ML estimates for materials that may not exist (not simulated directly).

ML-DFT-HSE06 run on orthorhombic Na₂GeAs₂ [Ibam], (010) slab, from the bulk band edges finished: ionization energy = 3.89 eV
ML-DFT-r2SCAN run on KCdF3 [Pm-3m], (310) surface, from the bulk band edges finished: ionization energy = 6.63 eV